Surrogate-model predictions

When the +2 state of diffusing Hf interstitials in Y2O3 (Ia-3) (bixbyite) is calculated with ML-predicted HSE06, the migration barrier is 2.15 eV.

We ran ML-r2SCAN on mobile interstitial Mo in charge state +1 in ZrO2 (P21/c) (monoclinic) and found that its rate-limiting migration barrier is 2.66 eV.